# ML estimates for known or invented materials (not simulated directly)

- tin(IV) oxide (Pbcn), (001)-oriented surface: ML-r2SCAN+rVV10 ionization potential 7.46 eV
- titanium (P6₃/mmc), isolated Ge impurity: ML-r²SCAN heat of solution from its element -1.35 eV
- U2Ti2Nb4Co5 (Pm): ML-r²SCAN predicted band gap 0.00 eV
- V(110)/α-cristobalite-type SiO₂(111) interface: ML-r2SCAN+rVV10 with HSE06 band edges electron barrier 3.70 eV
- K₈BaCaW₄ReO₂₀(AsO₄) (P1): ML-GW (G0W0@r2SCAN) predicted band gap 5.98 eV
- C₇H₇ClN₂O (P6₃): ML-r2SCAN+rVV10 bulk modulus 13.7 GPa
- BaPt₂Al (R3̄m), (011̄5)-oriented surface: ML-r²SCAN surface energy 0.87 J/m2
- Na₂Li₄Mn₃Br₁₂ (Pmna): ML-r2SCAN+rVV10 shear modulus 13.1 GPa